Surrogate-model predictions

ferroelectric orthorhombic HfO2, complex of Cu substituting for Hf and Sc substituting for Hf / ML-estimated HSE06 hybrid DFT (remark: shallow levels aren't counted) / transition level above valence band (-2/-3): 2.07 eV